Surrogate-model predictions

According to surrogate r2SCAN+rVV10, cubic HfRu(110) on top of tetragonal CdAs$_{2}$(100) (remark: this method failed a lab check: work of separation) has a work of separation (WoS) of 2.52 J/m^2.